A fitted model's guesses for materials that may not exist.

Q: What does ML-r2SCAN give for BaAl2Sn2 (space group Pnma)?
A: The Drude plasma frequency is 1.54 eV.

Task: estimate the ML-r²SCAN+rVV10 result for the (010) surface of Hf8Zr8C12F9 (space group Pmmm).
Answer: E_vac − EF 3.44 eV

Q: What does ML-r2SCAN give for the (100) surface of TbRuB2 (space group Pnma)?
A: The E_surf is 2.34 J m⁻².

Q: What does ML-r2SCAN give for Ni2SiAs(11-1) (space group P21/c, no. 14)?
A: The E_surf is 1.13 J m⁻².

Task: estimate the ML-r2SCAN result for LiGeNbO5 (space group Pnma, no. 62).
Answer: electron band mass 2.12 m0

Task: estimate the ML-r²SCAN+rVV10 with HSE06 band edges result for Pm-3m SrTiO3(100) covered by Pm-3m SrHg(100) (remark: this method failed a lab check).
Answer: electron Schottky barrier 0.04 eV

Q: What does ML-r2SCAN give for melt-quenched amorphous Si0.93Ti0.07O1.61N0.26 (remark: a learned potential made the glass)?
A: The predicted bandgap energy with band tails included is 2.54 eV.

Q: What does ML-r²SCAN+rVV10 give for Pbam PbZrO3(100)/I4/mmm Ba2SnO4(001) (remark: this method failed a lab check)?
A: The work of separation is 0.75 J m⁻².

Task: estimate the ML-DD-RSH-CAM result for Pr incorporated on the Ba sublattice in barium tin oxide (Ba2Sn3O8) (space group C2/m, no. 12) (remark: further charges may be stable; 4f levels left out).
Answer: (-/0) acceptor level above the valence band 5.59 eV

Task: estimate the ML-r2SCAN result for intermetallic Ca5Zn2Ga(301) (space group I4/mcm, no. 140).
Answer: E_vac − EF 2.90 eV

Task: estimate the ML-r²SCAN+rVV10 result for amorphous P68Al22Ti10 oxide (remark: a learned potential made the glass).
Answer: density 2.60 g/cm^3

Task: estimate the ML-r²SCAN+rVV10 result for K8NaSc2SbBr18 (space group P-1).
Answer: electron band mass 9.4 m0